Estimated by a model fitted to DFT

## P4/mmm FeNi(001) on Fm-3m Ni(111)
ML-predicted r2SCAN+rVV10 results
work per unit area to separate the interface into two free surfaces: 4.82 J m⁻²

## tetragonal Ni3P(110) on top of hexagonal PtSn(10-11)
ML-predicted r2SCAN+rVV10 results
work per unit area to separate the interface into two free surfaces: 2.52 J m⁻²

## stannite Cu2CdSnTe4(101) on top of rhombohedral BiI3(01-12)
ML-predicted r2SCAN+rVV10 results
work per unit area to separate the interface into two free surfaces: 0.36 J m⁻²

## Cmcm ScGe(111) on P-6m2 ZrTe(10-10)
ML-predicted r2SCAN+rVV10 results
work per unit area to separate the interface into two free surfaces: 0.78 J m⁻²

## Pm-3m RuAl(100) on I-42d MgGeP2(101)
ML-predicted r2SCAN+rVV10 results
remark: this method failed a lab check: work of separation
work per unit area to separate the interface into two free surfaces: 4.48 J m⁻²

## orthorhombic PdS2(001) on top of perovskite LaLuO3(100)
ML-predicted r2SCAN+rVV10 results
work per unit area to separate the interface into two free surfaces: 0.59 J m⁻²

## hexagonal V2AlC(0001) on top of orthorhombic TiGe2(111)
ML-predicted r2SCAN+rVV10 results
work per unit area to separate the interface into two free surfaces: 3.93 J m⁻²

## P63/mmc AuSn(10-11) on I-42d CuInSe2(110)
ML-predicted r2SCAN+rVV10 results
remark: this method failed a lab check: work of separation
work per unit area to separate the interface into two free surfaces: 0.79 J m⁻²

## γ′-Cu3Al(001) on top of cubic ScAl3(111)
ML-predicted r2SCAN+rVV10 results
work per unit area to separate the interface into two free surfaces: 2.82 J m⁻²

## fcc Cu(100) on top of monoclinic Nb2O5(001)
ML-predicted r2SCAN+rVV10 results
remark: this method failed a lab check: work of separation
work per unit area to separate the interface into two free surfaces: 0.93 J m⁻²

## R-3m PdCoO2(0001) on Fm-3m HfC(100)
ML-predicted r2SCAN+rVV10 results
work per unit area to separate the interface into two free surfaces: 3.99 J m⁻²

## cubic Ir(111) on top of β′-TaRu(110)
ML-predicted r2SCAN+rVV10 results
work per unit area to separate the interface into two free surfaces: 6.11 J m⁻²

## monoclinic Al2O3(100) on top of tetragonal ZnGeP2(101)
ML-predicted r2SCAN+rVV10 results
work per unit area to separate the interface into two free surfaces: 0.35 J m⁻²

## cubic SrHg(100) on top of tetragonal Ni3P(110)
ML-predicted r2SCAN+rVV10 results
work per unit area to separate the interface into two free surfaces: 2.23 J m⁻²

## monoclinic PbTi3O7(100) on top of TiO2(101) [I41/amd]
ML-predicted r2SCAN+rVV10 results
work per unit area to separate the interface into two free surfaces: 0.95 J m⁻²

## C2/m As2Te3(201) on I-42d CuGaS2(101)
ML-predicted r2SCAN+rVV10 results
work per unit area to separate the interface into two free surfaces: 0.31 J m⁻²

## Fm-3m NaI(110) on P42/nmc HfO2(100)
ML-predicted r2SCAN+rVV10 results
work per unit area to separate the interface into two free surfaces: 0.69 J m⁻²

## trigonal ZrTe2(0001) on top of trigonal Ta2C(0001)
ML-predicted r2SCAN+rVV10 results
work per unit area to separate the interface into two free surfaces: 1.54 J m⁻²

## CsCl-type SmRh(100) on top of cubic Ca(100)
ML-predicted r2SCAN+rVV10 results
work per unit area to separate the interface into two free surfaces: 2.47 J m⁻²

## hexagonal NbN(10-10) on top of tetragonal RbAgO(110)
ML-predicted r2SCAN+rVV10 results
remark: this method failed a lab check: work of separation
work per unit area to separate the interface into two free surfaces: 0.54 J m⁻²

## Co(0001) on Ti-ended Ti2SC(0001) (211 MAX structure)
ML-predicted r2SCAN+rVV10 results
remark: this method has passed no lab check, and failed one on pairs that react
reversible work per unit area to separate the interface into two free surfaces: 4.69 J m⁻²

## Pnma LaLuO3(001) on F-43m InAs(110)
ML-predicted r2SCAN+rVV10 results
work per unit area to separate the interface into two free surfaces: 1.28 J m⁻²

## α-Al(110) on top of ε-Cu15Si4(110)
ML-predicted r2SCAN+rVV10 results
work per unit area to separate the interface into two free surfaces: 2.94 J m⁻²

## cubic V3Si(111) on top of trigonal La2O3(0001)
ML-predicted r2SCAN+rVV10 results
remark: this method failed a lab check: work of separation
work per unit area to separate the interface into two free surfaces: 2.61 J m⁻²

## R-3m As(0001) on P63mc AlN(0001)A
ML-predicted r2SCAN+rVV10 results
remark: this method failed a lab check: work of separation
work per unit area to separate the interface into two free surfaces: 1.73 J m⁻²

## P63/mmc Mg(10-11) on Fm-3m ScSe(100)
ML-predicted r2SCAN+rVV10 results
work per unit area to separate the interface into two free surfaces: 0.77 J m⁻²

## Mn5Si3-type Y5Si3(0001) on top of hexagonal Zr3Al3C5(0001)
ML-predicted r2SCAN+rVV10 results
work per unit area to separate the interface into two free surfaces: 2.28 J m⁻²

## cubic YH2(111) on top of rhombohedral Sb(0001)
ML-predicted r2SCAN+rVV10 results
work per unit area to separate the interface into two free surfaces: 0.88 J m⁻²

## Pb(111) on BaF2(110) (fluorite structure)
ML-predicted r2SCAN+rVV10 results
remark: this method failed a lab check: a work of adhesion's change between two substrates
reversible work per unit area to separate the interface into two free surfaces: 0.28 J m⁻²

## P63/mmc Co(0001) on Fm-3m Cu(100)
ML-predicted r2SCAN+rVV10 results
work per unit area to separate the interface into two free surfaces: 3.55 J m⁻²

## cubic TiC(100) on top of tetragonal V8N(110)
ML-predicted r2SCAN+rVV10 results
work per unit area to separate the interface into two free surfaces: 4.06 J m⁻²

## α-Ta(100) on top of tetragonal Nb4O5(101)
ML-predicted r2SCAN+rVV10 results
work per unit area to separate the interface into two free surfaces: 3.24 J m⁻²